Compound	Space group	Functional	Bulk modulus [GPa]
BeKAs	#194	ML-r2SCAN+rVV10	44
AuZn3Nb12Ti20Ta4	#123	ML-DFT (r2SCAN)	138
Zr9CsS12	#189	ML-DFT (r2SCAN)	54
CuSc11Te5Se6	#51	ML-DFT (r2SCAN)	72
RhLi4F7	#216	ML-DFT (r2SCAN)	53
CuYSb2	#129	ML-DFT (r2SCAN)	74
TaScYC3	#160	ML-DFT (r2SCAN)	191
GaAlScN3	#157	ML-r2SCAN+rVV10	195